Surrogate-model predictions

compound  symmetry  system  method  remark  result
o-HfO2  No. 29  (Al_Hf + O_i) complex  surrogate HSE06  -  binding energy (positive if they attract) (Fermi level at the host's own trapped hole's level) 1.05 eV
4H-SiC  No. 186  (C_i + Cu_i) complex  estimated HSE06  shallow levels aren't counted  transition level above valence band (+2/+1) 0.68 eV
theta-Al2O3  -  (Li_i + N_i) complex  surrogate HSE06  shallow levels aren't counted  transition level above valence band (+1/0) 2.2 eV